Rough figures, taken from calculations and perturbed at random

{"formula": "4H-silicon carbide", "case": "(V_Si–Ga_Si) defect complex", "xc": "approximate hybrid DFT (HSE06)", "remark": "Ga_Si–v_Si can rearrange into a lower defect; v_Si can rearrange into a lower defect", "association energy (isolated defects minus complex) for Ga_Si[1-] + V_Si[1-] → (Ga_Si-V_Si)[2-] [eV]": -0.63}
{"formula": "baddeleyite (zirconium oxide)", "case": "(Fᵢ–Sc_Zr) defect complex", "xc": "approximate hybrid DFT (HSE06)", "remark": "Sc_Zr–F_i(0) can rearrange into a lower defect; the host may rearrange around Sc_Zr–F_i(0); Sc_Zr–F_i can rearrange into a lower defect; the host may rearrange around F_i(0); F_i can rearrange into a lower defect", "association energy (isolated defects minus complex) for neutral pair from neutral constituents [eV]": 1.16}
{"formula": "low quartz (silicon dioxide)", "case": "(Naᵢ–C_Si) defect complex", "xc": "approximate hybrid DFT (HSE06)", "remark": "C_Si–Na_i can rearrange into a lower defect", "association energy (isolated defects minus complex) for neutral pair from neutral constituents [eV]": 1.96}
{"formula": "HfO2", "sg": "Pca21", "case": "N on O's site next to Ta on Hf's site", "xc": "approximate hybrid DFT (HSE06)", "association energy (isolated defects minus complex) for E_F at midgap [eV]": 0.88}
{"formula": "cubic BAs", "sg": "F-43m", "case": "C on As's site next to a vacancy of As", "xc": "approximate hybrid DFT (HSE06)", "remark": "C_As–v_As(0) can rearrange into a lower defect; v_As(0) can rearrange into a lower defect", "association energy (isolated defects minus complex) for neutral pair from neutral constituents [eV]": 2.05}
{"formula": "β-gallia", "sg": "C2/m, No. 12", "case": "(F_O–Ca_Ga) defect complex", "xc": "approximate hybrid DFT (HSE06)", "association energy (isolated defects minus complex) for Ca_Ga[0] + F_O[1+] → (Ca_Ga-F_O)[1+] [eV]": 0.83}
{"formula": "sapphire (aluminium oxide)", "case": "(V_Al–La_Al) defect complex", "xc": "approximate hybrid DFT (HSE06)", "remark": "La_Al–v_Al(0) can rearrange into a lower defect; the host may rearrange around La_Al–v_Al(0); La_Al–v_Al can rearrange into a lower defect; v_Al can rearrange into a lower defect", "association energy (isolated defects minus complex) for La_Al[0] + V_Al[0] → (La_Al-V_Al)[0] [eV]": 2.42}
{"formula": "aluminum nitride", "case": "(Zn_Al–Y_Al) defect complex", "xc": "approximate hybrid DFT (HSE06)", "(1+/0) thermodynamic transition level above the valence band edge [eV]": 0.27}
{"formula": "zinc telluride", "case": "(N_Te–Al_Zn) defect complex", "xc": "approximate hybrid DFT (HSE06)", "association energy (isolated defects minus complex) for neutral pair from neutral constituents [eV]": 2.82}
{"formula": "wurtzite GaN", "sg": "P63mc", "case": "C on Ga's site next to In on Ga's site", "xc": "approximate hybrid DFT (HSE06)", "association energy (isolated defects minus complex) for neutral pair from neutral constituents [eV]": 0.71}
{"formula": "zinc-blende ZnS", "sg": "F-43m, No. 216", "case": "Coᵢ diffusion, q=+1, unpaired electrons: 2", "xc": "approximate DFT (r2SCAN)", "3D migration barrier [eV]": 0.38}
{"formula": "silicon", "case": "(Oᵢ–Pt_Si) defect complex", "xc": "approximate hybrid DFT (HSE06)", "association energy (isolated defects minus complex) for Pt_Si[1-] + Oᵢ[0] → (Pt_Si-Oᵢ)[1-] [eV]": 0.64}
{"formula": "Sc2O3", "sg": "Ia-3", "case": "Sn migration by the interstitial mechanism, bixbyite, charge +4", "xc": "approximate hybrid DFT (HSE06)", "3D migration barrier [eV]": 3.21}
{"formula": "h-BN", "sg": "P63/mmc", "case": "Al on B's site next to C on B's site", "xc": "approximate hybrid DFT (HSE06)", "remark": "some electrons of Al_B–C_B(-2) may be the host's own; the host may rearrange around Al_B–C_B(-2); some electrons of Al_B(-2) may be the host's own", "association energy (isolated defects minus complex) for E_F at the CBM [eV]": -0.01}
{"formula": "α-quartz germanium oxide", "case": "(V_O–P_Ge) defect complex", "xc": "approximate hybrid DFT (HSE06)", "remark": "P_Ge–v_O(+3) has rearranged away from the named sites; P_Ge–v_O(+3) may not be converged", "(3+/1+) thermodynamic transition level above the valence band edge [eV]": 2.53}
{"formula": "HZO", "sg": "Pc, No. 7", "case": "(Sr_Hf–N_O) defect complex, ordered alloy structure", "xc": "approximate hybrid DFT (HSE06)", "(0/1-) thermodynamic transition level above the valence band edge [eV]": 2.26}
{"formula": "HfSiO4", "sg": "I41/amd", "case": "N on O's site next to Y on Hf's site", "xc": "approximate hybrid DFT (HSE06)", "association energy (isolated defects minus complex) for N_O[1+] + Y_Hf[1-] → (N_O-Y_Hf)[0] [eV]": 0.31}
{"formula": "In2O3", "sg": "Ia-3", "case": "Sc migration by the vacancy mechanism, bixbyite, on In's site, paired with a vacancy of In, charge -3", "xc": "approximate DFT (r2SCAN)", "3D migration barrier [eV]": 2.21}
{"formula": "antiferrodistortive strontium titanium oxide", "case": "(Sc_Ti–Sc_Ti) defect complex", "xc": "approximate hybrid DFT (HSE06)", "remark": "sensitive to the host's soft mode; the perfect host can distort, which the reference lacks", "(0/2-) thermodynamic transition level above the valence band edge [eV]": 0.52}
{"formula": "C", "sg": "Fd-3m", "case": "As on C's site next to interstitial C", "xc": "approximate hybrid DFT (HSE06)", "(2+/1+) thermodynamic transition level below the conduction band edge [eV]": 5.06}
{"formula": "zinc-blende GaP", "sg": "F-43m", "case": "Mg on Ga's site next to a vacancy of P", "xc": "approximate hybrid DFT (HSE06)", "(0/1-) thermodynamic transition level above the valence band edge [eV]": 1.86}
{"formula": "cadmium telluride", "case": "(V_Te–Cl_Te) defect complex", "xc": "approximate hybrid DFT (HSE06)", "remark": "the host may rearrange around Cl_Te–v_Te(+1)", "(3+/1+) thermodynamic transition level above the valence band edge [eV]": 1.07}
{"formula": "LiTaO3", "sg": "R3c", "case": "Pd migration by the interstitial mechanism, rhombohedral, charge +2, unpaired electrons: 2", "xc": "approximate DFT (r2SCAN)", "remark": "If the spin changes on the way, to 0 unpaired electrons, the barrier in r2SCAN could be as low as 1.75 eV; If the spin changes on the way, to 0 unpaired electrons, the barrier in HSE06 could be as low as 1.71 eV", "3D migration barrier [eV]": 1.78}
{"formula": "zinc-blende SiGe", "sg": "F-43m, No. 216", "case": "(Sn_Ge–Sn_Ge) defect complex, ordered alloy structure", "xc": "approximate hybrid DFT (HSE06)", "remark": "Sn_Ge–Sn_Ge(0) can rearrange into a lower defect; Sn_Ge(0) can rearrange into a lower defect", "association energy (isolated defects minus complex) for neutral pair from neutral constituents [eV]": -0.18}